These calculated values have been blurred a little, so none is exact

[approximate HSE06 hybrid DFT] wurtzite AlN in P63mc, C on N's site next to a vacancy of Al (remark: C_N–v_Al(+5) can rearrange into a lower defect; C_N–v_Al(+5) may not be converged; C_N–v_Al(+4) can rearrange into a lower defect; C_N–v_Al(+4) may not be converged; C_N–v_Al can rearrange into a lower defect): transition level ε(+4/+5) measured from the VBM = -0.01 eV